the Al0.9Sr0.1O1.45/GaN insulator-semiconductor interface was studied in ML-r2SCAN with hybrid band edges (remark: a learned potential made the glass; this method failed a lab check), where its electron tunneling barrier equals 2.51 eV.
A H_i center in indium gallium zinc oxide [R3m] was studied in ML-r2SCAN with HSE06 band edges (remark: further charges may be stable), where its transition level ε(1+/0) measured from the VBM equals 3.02 eV.
Within an ML model of a learned potential, non-crystalline Ga0.49Al0.32Y0.19OxNy (N/(N+O) = 0.07) is found to have a dens. of 4.11 g/cm3.
the Zr2O(11-22) surface [P6_3/mmc] was studied in ML-DFT (PBEsol), where its surface energy equals 1.89 J/m^2.
Ni55Zr14Sr31 metallic glass was studied in ML-r2SCAN meta-GGA (remark: a learned potential made the glass; the modulus is about 15% above a fully relaxed glass's), where its modulus of elasticity equals 38.3 GPa.
An O_i center in ZnScGaO4 [P4_122] was studied in ML-r2SCAN with HSE06 band edges (remark: further charges may be stable), where its transition level ε(1+/0) measured from the VBM equals 1.20 eV.
monolayer HfSe2 on Ti2CCl2 was studied in ML-r2SCAN+rVV10 with HSE06 band edges (remark: this method failed a lab check), where its electron Schottky barrier equals 0.25 eV.
Within an ML model of a learned potential, a-Sb16Te84 is found to have a dens. of 6.06 g/cm3.
Within ML-r2SCAN+rVV10, a-Sb27S42Te31 (remark: a learned potential made the glass) is found to have an energy of formation from the elements of -0.06 eV atom⁻¹.
Al2GeSiAs2O12 [Cmm2] was studied in ML-r2SCAN meta-GGA, where its average electron effective mass equals 0.38 m₀.
the ZrTiOs2(111) surface [Fm-3m] was studied in ML-r2SCAN meta-GGA, where its surface energy equals 3.12 J/m^2.
A C_N center in BaZrN2 [P4/nmm] (at the allowed chemical potentials that minimize its formation energy) was studied in ML-r2SCAN with HSE06 band edges (remark: further charges may be stable), where its defect formation energy at mid-gap equals 1.81 eV.
Within ML-r2SCAN+rVV10 with HSE06 band edges, the CuAu(101)/corundum-type Al2O3(0001) interface is found to have an electron Schottky barrier of 5.48 eV.
a Bi3Se4(0001) [R-3m] contact to Rb2Se(110) [Fm-3m] was studied in ML-r2SCAN+rVV10 with HSE06 band edges (remark: this method failed a lab check), where its electron Schottky barrier equals 1.69 eV.
Within ML-r2SCAN meta-GGA, CaTcGePt3 [C2] is found to have a resistivity ρ at 300 K of 77 μΩ cm.
Within ML-r2SCAN+rVV10 with HSE06 band edges, Nb(110)/single-layer SnO (remark: this method failed a lab check) is found to have an electron Schottky barrier of 1.61 eV.